Approximate values from a learned model for known or invented materials (not simulated directly).

Calculations on ZrOs on N-terminated diamond(001) with ML-r2SCAN yield an interface energy of 1.90 J/m2.
Calculations on WC on InGaAs2(001) with ML-r2SCAN yield an interface energy of 2.50 J/m2.
Calculations on the titanium carbide/3C-SiC(001) contact with ML-r2SCAN yield an interface energy of 1.98 J/m2.
With ML-r2SCAN, we obtain for the titanium trialuminide/4H-SiC(0001̄) contact an interface energy of 1.61 J/m2.
Calculations on the Ta₂AlC/aluminum phosphide (110) contact with ML-r2SCAN yield an interface energy of 0.84 J/m2.
With ML-r2SCAN, we obtain for the Ta₃Au/aluminum phosphide (110) contact an interface energy of 0.99 J/m2.
Calculations on the Y₅Sn₃/InGaP₂(001) contact with ML-r2SCAN yield an interface energy of -1.16 J/m2.
Calculations on the Yb₃Si₅/c-BN(110) contact with ML-r2SCAN yield an interface energy of 3.41 J/m2.
Calculations on the Sc₃Si₅/AlGaN₂(0001̄) contact with ML-r2SCAN yield an interface energy of -0.08 J/m2.
With ML-r2SCAN, we obtain for Ni5Ga3 on BP(110) an interface energy of 1.60 J/m2.
Calculations on the Sc₅Si₃/silicon(001) contact, with interfacial Te with ML-r2SCAN yield an interface energy of 0.67 J/m2.
With ML-r2SCAN, we obtain for the YSn₃/aluminum nitride (101̄0) contact an interface energy of 1.21 J/m2.
With ML-r2SCAN, we obtain for the ZrRu₂/3C-SiC(001) contact an interface energy of 1.41 J/m2.
With ML-r2SCAN, we obtain for Rh on AlN(10-10) an interface energy of 2.66 J/m2.
Calculations on the HfGa₂/gallium phosphide (110) contact with ML-r2SCAN yield an interface energy of 0.91 J/m2.
Calculations on the erbium arsenide/β-Ga₂O₃(010) contact with ML-r2SCAN yield an interface energy of -0.56 J/m2.